Rough figures, taken from calculations and perturbed at random.

Within the approximate r²SCAN approximation, the E$_{b}$ (> 0 is attractive) for (F$_{\mathrm{O}}$-Sc$_{\mathrm{Mg}}$)$^{+2}$ from F$_{\mathrm{O}}^{+1}$ + Sc$_{\mathrm{Mg}}^{+1}$ for the (Sc$_{\mathrm{Mg}}$–F$_{\mathrm{O}}$) defect complex in magnesium monoxide (MgO) takes the value -0.9 eV.
For C on O's site next to Ga on Zr's site in monoclinic ZrO2 (P21/c), we find the approximate HSE06 E$_{b}$ (> 0 is attractive) for (C$_{\mathrm{O}}$-Ga$_{\mathrm{Zr}}$)$^{-3}$ from C$_{\mathrm{O}}^{-2}$ + Ga$_{\mathrm{Zr}}^{-1}$ to be 0.0 eV.
Going by approximate HSE06, the E$_{b}$ (> 0 is attractive) for n-type limit, E$_{F}$ = E$_{c}$ for the (Sc$_{\mathrm{Ga}}$–Al$_{\mathrm{Ga}}$) defect complex in gallium mononitride (GaN) should be about 0.0 eV.
The short answer is that the approximate PBE0 E$_{b}$ (> 0 is attractive) for (V$_{\mathrm{O}}$-V$_{\mathrm{Zn}}$)$^{0}$ from V$_{\mathrm{O}}^{+2}$ + V$_{\mathrm{Zn}}^{-2}$ for the (V$_{\mathrm{Zn}}$–V$_{\mathrm{O}}$) defect complex in indium gallium zinc oxide (InGaZnO$_{4}$) (P2/m, #10, an ordered alloy) is about 1.64 eV.
Based on approximate HSE06, the E$_{b}$ (> 0 is attractive) for (Li$_{\mathrm{Al}}$-Ti$_{\mathrm{Al}}$)$^{+1}$ from Li$_{\mathrm{Al}}^{0}$ + Ti$_{\mathrm{Al}}^{+1}$ for the (Ti$_{\mathrm{Al}}$–Li$_{\mathrm{Al}}$) defect complex in aluminium nitride (AlN) is estimated at about 0.44 eV.
Checked the approximate r²SCAN E$_{b}$ (> 0 is attractive) for (N$_{\mathrm{O}}$-Sc$_{\mathrm{Hf}}$)$^{+2}$ from N$_{\mathrm{O}}^{+3}$ + Sc$_{\mathrm{Hf}}^{-1}$ for the (Sc$_{\mathrm{Hf}}$–N$_{\mathrm{O}}$) defect complex in hafnium zirconate (HfZrO$_{4}$) (Pc, #7, an ordered alloy) and got about 0.90 eV.
Result for the (Zr$_{\mathrm{Al}}$–Hf$_{\mathrm{Al}}$) defect complex in α-aluminum(III) oxide, approximate HSE06 level, E$_{b}$ (> 0 is attractive) for (Hf$_{\mathrm{Al}}$-Zr$_{\mathrm{Al}}$)$^{+2}$ from Hf$_{\mathrm{Al}}^{+1}$ + Zr$_{\mathrm{Al}}^{+1}$: -0.37 eV.
Applied to the (Sr$_{\mathrm{Hf}}$–Sc$_{\mathrm{Hf}}$) defect complex in monoclinic hafnium(IV) oxide, approximate HSE06 gives the E$_{b}$ (> 0 is attractive) for n-type limit, E$_{F}$ = E$_{c}$ as -0.40 eV.
Using approximate r²SCAN, we find that the E$_{b}$ (> 0 is attractive) for (Mg$_{\mathrm{In}}$-Zn$_{\mathrm{In}}$)$^{+1}$ from Mg$_{\mathrm{In}}^{0}$ + Zn$_{\mathrm{In}}^{+1}$ for Mg on In's site next to Zn on In's site in bixbyite In2O3 (Ia-3) (remark: the host may rearrange around Mg_In–Zn_In(+1); the host may rearrange around Zn_In(+1)) is 0.8 eV.
The E$_{b}$ (> 0 is attractive) for (C$_{\mathrm{O}}$-Ga$_{\mathrm{Hf}}$)$^{+3}$ from C$_{\mathrm{O}}^{+4}$ + Ga$_{\mathrm{Hf}}^{-1}$ for the (Ga$_{\mathrm{Hf}}$–C$_{\mathrm{O}}$) defect complex in hafnium zirconate (HfZrO$_{4}$) (Pc, #7, an ordered alloy) (remark: the host may rearrange around C_O(+4)), according to approximate PBE0, is about 3.1 eV.
For the E$_{b}$ (> 0 is attractive) for (Al$_{\mathrm{Si}}$-La$_{\mathrm{Hf}}$)$^{+1}$ from Al$_{\mathrm{Si}}^{0}$ + La$_{\mathrm{Hf}}^{+1}$ for the (La$_{\mathrm{Hf}}$–Al$_{\mathrm{Si}}$) defect complex in zircon-type hafnium(IV) silicate (remark: Al_Si–La_Hf can rearrange into a lower defect), the approximate r²SCAN value is 0.12 eV.
Within approximate HSE06, the E$_{b}$ (> 0 is attractive) for (Na$_{\mathrm{Ca}}$-F$_{\mathrm{i}}$)$^{+1}$ from Na$_{\mathrm{Ca}}^{0}$ + F$_{\mathrm{i}}^{+1}$ for the (F$_{\mathrm{i}}$–Na$_{\mathrm{Ca}}$) defect complex in calcium difluoride (CaF$_{2}$) (Fm-3m, #225) (remark: the host may rearrange around F_i(+1)) comes to about 0.35 eV.
Using approximate r²SCAN, we find that the E$_{b}$ (> 0 is attractive) for (Lu$_{\mathrm{Hf}}$-S$_{\mathrm{O}}$)$^{+3}$ from Lu$_{\mathrm{Hf}}^{-1}$ + S$_{\mathrm{O}}^{+4}$ for the (S$_{\mathrm{O}}$–Lu$_{\mathrm{Hf}}$) defect complex in monoclinic hafnium(IV) oxide (remark: a level of Lu_Hf–S_O may be missing) is about 1.04 eV.
Applied to the (Zn$_{\mathrm{Ga}}$–Si$_{\mathrm{Sb}}$) defect complex in gallium(III) antimonide (GaSb), approximate HSE06 gives the E$_{b}$ (> 0 is attractive) for E$_{F}$ = E$_{v}$ + E$_{g}$/2 as -0.10 eV.
